Estimates for ideal, clean interfaces

{"formula": "Pd3Sn(100) on a Ni3B(001) substrate", "xc": "surrogate r2SCAN+rVV10", "interfacial work of separation [J/m2]": 4.07}
{"formula": "Fm-3m Pb(111) on P63/mmc Re(10-10)", "xc": "surrogate r2SCAN+rVV10", "interfacial work of separation [J/m2]": 2.53}